Calculated results with some random noise added

## alumina (R-3c), interstitial P (P_{i}) diffusion, corundum, q=+5
approximate DFT (r2SCAN) results
remark: r2SCAN's barrier changed by +0.91 eV from the smaller supercell to the larger, so it may not be converged in the cell's size
migration energy (E_m) for three-dimensional transport: 3.3 eV

## yttrium oxyfluoride (R-3m), interstitial Sn (Sn_{i}) diffusion, rhombohedral, q=0
approximate DFT (r2SCAN) results
remark: The r2SCAN search in the smaller supercell gave a path whose top lies 0.5 eV above this path's highest saddle in that same cell; In r2SCAN another form that isn't compact lies up to 0.6 eV below the one that the barrier counts from; In r2SCAN the search met a form with two or more host atoms on other elements' sites, 2.4 eV under the path's top; The lowest form's or the saddle's largest moves, in the smaller cell and then in HSE06, add up to over 0.8 Å, so HSE06's value is less sure
ΔE_m for migration in the (0 0 1) plane: 1.45 eV

## zinc telluride, diffusion of Zn-site Sn via Zn vacancies, q=0
approximate DFT (r2SCAN) results
migration energy (E_m) for three-dimensional transport: 1.29 eV

## titanium (P6_3/mmc), diffusion of Ti-site Au via Ti vacancies, hcp
approximate DFT (r2SCAN) results
ΔE_m for migration in the (0 0 1) plane: 0.59 eV

## yttrium oxide (Ia-3), interstitial S (S_{i}) diffusion, bixbyite, q=-2
approximate DFT (r2SCAN) results
remark: In r2SCAN a form with the displaced host atom further from the guest, or the host further rearranged, lies up to 1.1 eV below the lowest compact form
migration energy (E_m) for three-dimensional transport: 1.52 eV

## boron nitride (P6_3/mmc), interstitial Sn (Sn_{i}) diffusion, hexagonal, q=+2
approximate DFT (r2SCAN) results
ΔE_m for migration in the (0 0 1) plane: 0.07 eV

## zinc oxide, interstitial Ge (Ge_{i}) diffusion, q=+2
approximate DFT (r2SCAN) results
remark: In r2SCAN a form with the displaced host atom further from the guest, or the host further rearranged, lies up to 0.3 eV below the lowest compact form
ΔE_m for migration in the (0 0 1) plane: 0.32 eV

## LaAlO3 (R-3c), P migration by the interstitial mechanism, rhombohedral, charge +5
approximate DFT (r2SCAN) results
remark: r2SCAN's barrier changed by +0.54 eV from the smaller supercell to the larger, so it may not be converged in the cell's size
migration energy (E_m) for three-dimensional transport: 0.99 eV

## zinc sulfide (F-43m), interstitial Mo (Mo_{i}) diffusion, zinc-blende, q=+3, unpaired electrons: 3
approximate hybrid DFT (HSE06) results
migration energy (E_m) for three-dimensional transport: 1.02 eV

## Si (Fd-3m), Ar migration by the interstitial mechanism, diamond-cubic, charge 0
approximate DFT (r2SCAN) results
migration energy (E_m) for three-dimensional transport: 1.15 eV

## InP (F-43m), Ta migration by the interstitial mechanism, zinc-blende, charge +4, unpaired electrons: 1
approximate hybrid DFT (HSE06) results
migration energy (E_m) for three-dimensional transport: 2.38 eV

## Ge (Fd-3m), Cl migration by the interstitial mechanism, diamond-cubic, charge +1
approximate DFT (r2SCAN) results
migration energy (E_m) for three-dimensional transport: 1.97 eV

## silicon carbide (F-43m), diffusion of Si-site Te via Si vacancies, 3C, q=+1, unpaired electrons: 1
approximate DFT (r2SCAN) results
migration energy (E_m) for three-dimensional transport: 6.23 eV

## gallium oxide (C2/m), interstitial Ta (Ta_{i}) diffusion, β-phase, q=+3
approximate DFT (r2SCAN) results
remark: In r2SCAN a form with the displaced host atom further from the guest, or the host further rearranged, lies up to 0.5 eV below the lowest compact form
energy barrier for migration along [0 0 1]: 1.48 eV

## titanium dioxide (I4_1/amd), interstitial K (K_{i}) diffusion, anatase, q=+1
approximate DFT (r2SCAN) results
migration energy (E_m) for three-dimensional transport: 0.6 eV

## ZrO2 (P42/nmc), Si migration by the interstitial mechanism, tetragonal, charge +4
approximate DFT (r2SCAN) results
remark: The lowest form's or the saddle's largest moves, in the smaller cell and then in HSE06, add up to over 0.8 Å, so HSE06's value is less sure
migration energy (E_m) for three-dimensional transport: 2.44 eV

## hafnium oxide (Pca2_1), diffusion of Hf-site Ta via Hf vacancies, polar orthorhombic, q=-3
approximate hybrid DFT (HSE06) results
energy barrier for migration along [0 0 1]: 2.07 eV

## nickel disilicide (Fm-3m), diffusion of Ni-site vanadium via Ni vacancies, fluorite-type
approximate DFT (r2SCAN) results
remark: The search reached its limit of time before it had tried every likely hop, so a lower path is likelier than usual; The final single points moved r2SCAN's barrier by +0.37 eV, so it depends on the k-points, or on which electronic state a run finds; In r2SCAN the search met a form with two or more host atoms on other elements' sites, 2.4 eV under the path's top
migration energy (E_m) for three-dimensional transport: 3.25 eV

## molybdenum disulfide (P6_3/mmc), interstitial Zr (Zr_{i}) diffusion, bulk 2H, q=0
approximate DFT (r2SCAN) results
remark: In r2SCAN a form with the displaced host atom further from the guest, or the host further rearranged, lies up to 0.3 eV below the lowest compact form
ΔE_m for migration in the (0 0 1) plane: 0.83 eV

## SrTiO3 (I4/mcm), Ag migration by the interstitial mechanism, tetragonal, charge +1
approximate hybrid DFT (HSE06) results
migration energy (E_m) for three-dimensional transport: 1.53 eV

## hafnium silicate (I4_1/amd), interstitial Co (Co_{i}) diffusion, zircon-type, q=+1, unpaired electrons: 2
approximate DFT (r2SCAN) results
remark: By the program's test, r2SCAN's top is a crossing of two electronic states, and not a smooth saddle
energy barrier for migration along [0 0 1]: 0.51 eV

## gallium phosphide, interstitial O (O_{i}) diffusion, q=0
approximate hybrid DFT (HSE06) results
migration energy (E_m) for three-dimensional transport: 2.84 eV

## ZrSiO4 (I41/amd), In migration by the interstitial mechanism, zircon-type, charge +1
approximate hybrid DFT (HSE06) results
energy barrier for migration along [0 0 1]: 0.46 eV